Within ML-r2SCAN+rVV10 with HSE06 band edges, P6/mmm NbAu2(11-20) on Fm-3m SrO(100) (remark: this method failed a lab check) is found to have a φBn of 1.3 eV.
the V3Sb(111) (Pm-3n)/ZrMo2O8(001) (C2/c) interface was studied in ML-r2SCAN+rVV10 with HSE06 band edges (remark: this method failed a lab check), where its φBn equals 0.5 eV.
Within ML-r2SCAN+rVV10 with HSE06 band edges, the NiSb2(010) (Pnnm)/Y2SiO5(10-1) (C2/c) interface, coincidence cell 2 (remark: this method failed a lab check) is found to have a φBn of 2.8 eV.
Within ML-r2SCAN+rVV10 with HSE06 band edges, the RuAl(100) (Pm-3m)/BaSb2O6(11-20) (P-31m) interface (remark: this method failed a lab check) is found to have a φBn of 1.0 eV.